{"compound": "VTiLaO6", "space_group": "P4mm, No. 99", "method": "ML-r²SCAN", "maximum longitudinal g coefficient [mV m/N]": 26}
{"compound": "film of cubic GaN (110) on cubic RbH (100), lattice match 2", "method": "ML-r²SCAN+rVV10", "interface dipole [eV]": 3.65}